Estimated by a model fitted to DFT

ML-estimated r2SCAN+rVV10 gives MgTe(11-20) on top of Ar(100) a separation work of 0.12 J/m2.
ML-estimated r2SCAN+rVV10 predicts that HoHg(110) on top of tetragonal HfO2(001) (remark: this method failed a lab check: work of separation) has a separation work of 1.87 J/m2.
ML-estimated r2SCAN+rVV10 predicts that P6/mmm ThNi2(10-11) on P4/nmm CuMnAs(001) has a separation work of 3.17 J/m2.
ML-estimated r2SCAN+rVV10 gives LiPb(11-20) on top of Ca(111) a separation work of 1.33 J/m2.
ML-estimated r2SCAN+rVV10 predicts that hexagonal NbN(10-10) on top of TiPtSn(100) (remark: this method failed a lab check: work of separation) has a separation work of 1.61 J/m2.
ML-estimated r2SCAN+rVV10 predicts that R32 Ni3Se2(01-12) on P4/mmm CoPt(101) has a separation work of 1.82 J/m2.
ML-estimated r2SCAN+rVV10 gives ThNi2(0001) on top of NaScO2(0001) (remark: this method failed a lab check: work of separation) a separation work of 0.67 J/m2.
ML-estimated r2SCAN+rVV10 predicts that IrGe(101) on top of MgH2(110) (remark: this method failed a lab check: work of separation) has a separation work of 1.4 J/m2.
ML-estimated r2SCAN+rVV10 predicts that ScS(100) on top of AlSb(110) (remark: this method failed a lab check: work of separation) has a separation work of 0.57 J/m2.
ML-estimated r2SCAN+rVV10 gives VB2(10-11) on top of NiAs(10-10) a separation work of 1.81 J/m2.
ML-estimated r2SCAN+rVV10 predicts that P6/mmm ThNi2(10-11) on Cmcm ScSi(111) has a separation work of 2.69 J/m2.
ML-estimated r2SCAN+rVV10 gives Ti5Te4(100) on top of YAlO3(100) (remark: this method failed a lab check: work of separation) a separation work of 0.91 J/m2.